| compound | symmetry | theory | longitudinal wave velocity [km/s] |
|---|---|---|---|
| orthorhombic Zr3Ir2PdZnIn2 | #38 | ML-r2SCAN | 4.6 |
| MgZn7Te8 | P21/m | ML-r2SCAN | 3.7 |
| tetragonal Cs2GeAlO6 | #123 | ML-r²SCAN+U | 4.5 |
| Sr2Zn3GeTe3Pd10 | C2/m | ML-r2SCAN | 3.8 |
| rhombohedral Sn4GaGe3 | #146 | ML-r2SCAN | 3.8 |
| monoclinic NiGe4Ga | #12 | ML-r2SCAN | 4.6 |
| monoclinic Li2MnGeTe2S2 | #5 | ML-r2SCAN | 3.6 |
| triclinic La3V2CrSb3 | #2 | ML-r2SCAN | 4.1 |
| Ti4CrIn3 | P4/mmm | ML-r2SCAN | 5.1 |
| tetragonal Ta3Cd8Ge4 | #139 | ML-r2SCAN | 3.9 |
| monoclinic SrZr2F10 | #15 | ML-r2SCAN | 4.3 |
| rhombohedral YMn2Co2B2N2 | #155 | ML-r2SCAN | 7.2 |
| hexagonal Ra2Sc6PdO13 | #187 | ML-r2SCAN | 6.3 |
| orthorhombic Ru3Pt2Zn3 | #64 | ML-r2SCAN | 5.0 |
| tetragonal Sc9Co4Ga2Ge | #123 | ML-r2SCAN | 5.6 |
| monoclinic (AsH4)2MnCl6 | #14 | ML-r²SCAN+rVV10 | 3.3 |